Rough figures, taken from calculations and perturbed at random.

The approximate r2SCAN meta-GGA functional places the rigid work of separation for the a-ZrO2/crystalline MoN interface (remark: a learned potential made the glass) at 2.64 J/m².
Next is Co(0001)/MgF2(110) (rutile type) (remark: this method failed a lab check: a work of adhesion's change between two substrates), where approximate r²SCAN+rVV10 puts the ideal work of separation at about 0.5 J/m².
The approximate r2SCAN meta-GGA result for the ΔEm for 3D migration of vacancy-mediated P diffusion on the As sublattice in GaAs (gallium monoarsenide) (singly positive) is about 2.45 eV.
What does approximate HSE06 hybrid DFT give for the binding energy Eb (energy released on pairing) for neutral defects of Sn on C's site next to Sn on C's site in C (Fd-3m) (remark: Sn_C–Sn_C(0) may not be converged)? -4.3 eV.
